Task: estimate the ML-r2SCAN+rVV10 result for Sb2SeBr4 (P1, triclinic).
Answer: me* 0.83 m0

Q: What does ML-r2SCAN give for MgCuLaS3 (P2_1/m, monoclinic)?
A: The me* is 0.61 m0.

Task: estimate the ML-r2SCAN result for NiHfF6 (R-3).
Answer: me* 32 m0

Task: estimate the ML-r2SCAN+rVV10 result for C6H14V4O6 (P2_1/c, monoclinic).
Answer: me* 12.4 m0

Q: What does ML-r2SCAN give for Rb2FrTeCl2F7 (P-1, triclinic)?
A: The me* is 2.11 m0.

Q: What does ML-r2SCAN give for Mo3KSi2O9 (Ama2, orthorhombic)?
A: The me* is 6.3 m0.

Q: What does ML-r2SCAN+rVV10 give for Bi2Ba2Se5 (P-3m1, trigonal)?
A: The me* is 0.255 m0.

Task: estimate the ML-r2SCAN+rVV10 result for K5BiSe4 (C2/m).
Answer: me* 1.07 m0

Task: estimate the ML-HSE06 with spin-orbit coupling where it matters, over all directions result for SrBa2TeS3O3 (P-1, triclinic).
Answer: me* 0.71 m0

Q: What does ML-r2SCAN+rVV10 give for Cd4KAsP2 (P-1, triclinic)?
A: The me* is 0.107 m0.

Task: estimate the ML-r2SCAN result for NaKFrAs (P4/mbm, tetragonal).
Answer: me* 0.143 m0

Task: estimate the ML-r2SCAN result for AlLi2CsO3 (Ama2, orthorhombic).
Answer: me* 0.50 m0

Task: estimate the ML-HSE06 with spin-orbit coupling where it matters result for SnHgF6 (P-1, triclinic).
Answer: me* 0.51 m0

Q: What does ML-r2SCAN give for NiGa8Hf3O16 (P2/m, monoclinic)?
A: The me* is 0.87 m0.

Task: estimate the ML-r2SCAN result for InAgSeS (I2_12_12_1, orthorhombic).
Answer: me* 0.111 m0

Task: estimate the ML-r2SCAN+rVV10, without spin-orbit coupling, over all directions result for Al2Os2RuGe3 (P-4n2, tetragonal).
Answer: me* 1.02 m0

Q: What does ML-r2SCAN+rVV10 give for Mn2NiS2 (Ibam, orthorhombic)?
A: The me* is 1.81 m0.

Q: What does ML-r2SCAN give for FrH2AsO4 (Fdd2, orthorhombic)?
A: The me* is 0.46 m0.

Q: What does ML-r2SCAN+rVV10 give for Sn2MgRb8Te7 (C2/m, monoclinic)?
A: The me* is 1.01 m0.

Q: What does ML-r2SCAN+U give for MnMg30CaO32 (P4/mmm, tetragonal)?
A: The me* is 0.37 m0.

Task: estimate the ML-r2SCAN result for ZrAc2N2Se2 (I4/mmm, tetragonal).
Answer: me* 0.32 m0

Task: estimate the ML-r2SCAN+U result for WMnCeNaS6 (R3m, rhombohedral).
Answer: me* 5.8 m0

Q: What does ML-r2SCAN give for La5SrF17 (P1, triclinic)?
A: The me* is 37 m0.

Task: estimate the ML-r2SCAN+U result for MnTiSr4S6O2 (Cmmm, orthorhombic).
Answer: me* 1.26 m0